Rough figures, taken from calculations and perturbed at random.

The partitioning energy (bulk Al$_{0.5}$Ga$_{0.5}$As minus bulk GaAs) that approximate r²SCAN assigns to oxygen occupying the arsenic site at the boundary between the Al$_{0.5}$Ga$_{0.5}$As layer and the underlying GaAs(001) (1.56×10¹⁴ atoms/cm²) is -0.99 eV.
In approximate r²SCAN, the partitioning energy (bulk In$_{0.25}$Ga$_{0.75}$N minus bulk GaN) associated with Mn in place of Ga or In at the interface of In0.25Ga0.75N on GaN(0001) (2.85×10¹⁴ per cm²) (remark: a nearly equal site gives another shift) is about -0.19 eV.
According to approximate r²SCAN, the partitioning energy (bulk In$_{0.25}$Ga$_{0.75}$N minus bulk GaN) for Zn in place of Ga or In at the interface of In0.25Ga0.75N on GaN(0001) (2.85×10¹⁴ per cm²) equals about -0.17 eV.
Turning to interstitial F at the Ge/Si(001) interface (1.69×10¹⁴ atoms/cm²), the approximate r²SCAN transfer energy from bulk Si to bulk Ge amounts to about -0.16 eV.
Note on Si$_{0.5}$Ge$_{0.5}$ on (001) Si with Bi substitution for either Ge or Si at the interface (1.69×10¹⁴ atoms/cm²) (remark: the alloy is an ordered stand-in): site energy inside Si$_{0.5}$Ge$_{0.5}$ with respect to that inside Si with approximate r²SCAN is 0.0 eV.
Based on approximate HSE06, the partitioning energy (bulk AlAs minus bulk GaAs) for tellurium occupying the arsenic site at the boundary between the AlAs layer and the underlying GaAs(001) (1.56×10¹⁴ atoms/cm²) is estimated at about 0.0 eV.
